# Estimates from a network trained on simulations for real and hypothetical materials (not first-principles results)

Within ML-GW (G₀W₀@r2SCAN), monoclinic GaSbO4 (P2/c) is found to have a predicted bandgap energy of 3.94 eV.
Mg4BeSi10O25 (C2/c) was studied in ML-GW (G₀W₀@r2SCAN), where its predicted bandgap energy equals 8.73 eV.
LiLaMo2O8 (P1) was studied in ML-HSE06, where its predicted bandgap energy equals 4.89 eV.
Within ML-HSE06+D3, C32H26F10N2O4 (P-1) is found to have a predicted bandgap energy of 3.61 eV.